Estimates, from a fitted model

ML-estimated Debye temperature [Nb4Re2Te8] = 170 K
ML-estimated Debye temperature [Pb0.1Sn0.9S0.1Te0.9] = 200 K
ML-estimated Debye temperature [C2Co] = 1000 K
ML-estimated Debye temperature [F] = 160 K
ML-estimated Debye temperature [NdRbSe8W2] = 150 K
ML-estimated Debye temperature [Pd2Yb] = 220 K
ML-estimated Debye temperature [BeRbSb] = 170 K
ML-estimated Debye temperature [SrAg2SnSe4] = 180 K
ML-estimated Debye temperature [Pr0.98Sb0.81Te1.16In0.05] = 210 K